A fitted model's guesses for possibly hypothetical materials (not first-principles results):

ML-HSE06 predicts that N on Te's site in Mn3BeTe4 (I-42m) (remark: further charges may be stable) has a (0/-1) level relative to the valence band maximum of 0.16 eV.
ML-r2SCAN with HSE06 band edges gives a H interstitial defect in hexagonal dilithium peroxide (#194) (remark: further charges may be stable) a (0/-1) level relative to the valence band maximum of 1.48 eV.
ML-DD-RSH-CAM predicts that Mg on the Y site in tetragonal yttrium orthoarsenate (#141) (remark: further charges may be stable) has a (0/-1) level relative to the valence band maximum of 2.38 eV.
ML-HSE06 predicts that a H interstitial defect in tetragonal K2O2Pt (#139) (remark: further charges may be stable) has a (0/-1) level relative to the valence band maximum of 2.41 eV.
ML-r2SCAN with HSE06 band edges gives interstitial N in monoclinic Ca5N6Si2 (#12) (remark: further charges may be stable) a (0/-1) level relative to the valence band maximum of 1.72 eV.
ML-HSE06 predicts that O on the Se site in triclinic Ge4SSe3 (#2) (remark: further charges may be stable) has a (0/-1) level relative to the valence band maximum of 1.34 eV.
ML-r2SCAN with HSE06 band edges gives interstitial P in cubic gallium monophosphide (#216) (remark: further charges may be stable) a (0/-1) level relative to the valence band maximum of 1.24 eV.
ML-HSE06 predicts that Cr on the As site in monoclinic AsAuO4 (#15) (remark: further charges may be stable) has a (0/-1) level relative to the valence band maximum of 3.24 eV.